# Approximate values from a learned model for materials that may not exist (not calculations)

[ML-r2SCAN+rVV10] MgAs₄ (101)/Mg (101̄0) interface (remark: this method failed a lab check): work of separation = 1.14 J/m²
[ML-r2SCAN+rVV10 with HSE06 band edges] CuAu₃ (111)/ZnTe (110) (remark: this method failed a lab check): electron barrier = 1.20 eV
[ML-DFT (r2SCAN)] Pd8As2Te in C2/m, (40-1) surface: work function = 4.77 eV
[ML-DFT (r2SCAN)] Rh₃GaSi₄ in P6₃/mmc, hexagonal: bulk modulus = 180 GPa
[ML-DFT (r2SCAN)] Ba₂Ag₃B₃Se₇S₃ in P2₁, monoclinic: mean linear thermal expansion at 300 K = 15.1 ppm/K
[ML-r2SCAN with HSE06 band edges] Tb₃CuSnS₇ in P6₃, hexagonal, arsenic-on-tin substitution, in the growth that favours it most (remark: further charges may be stable): formation energy with Fermi level in mid gap = 0.88 eV
[ML-DFT (r2SCAN)] AuIn₂ in I4/mcm, tetragonal: phonon-limited resistivity at 300 K = 11.9 μΩ cm
[ML-DFT (r2SCAN)] CoIrSb₆ in Pn3̄, cubic, (100)-oriented surface: ionization energy = 4.89 eV
[ML-r2SCAN+rVV10] bilayer LaSiBr (remark: this method failed a lab check): work of separation = 0.242 J/m²
[ML-r2SCAN with HSE06 band edges] BaGeF6 in R-3m, Al on Ge's site (remark: further charges may be stable): transition level above valence band (0/-1) = 2.78 eV
[ML-DFT (r2SCAN)] Mn₃Ir/amorphous HfO₂, with 4.5 O/nm² at the interface (remark: a learned potential made the glass): unrelaxed work of separation = 2.89 J/m²
[ML-r2SCAN+D3] a-Ge₀.₀₆Si₀.₀₃Te₀.₈₈Se₀.₀₃ (remark: a learned potential made the glass): estimated gap without tail states = 0.91 eV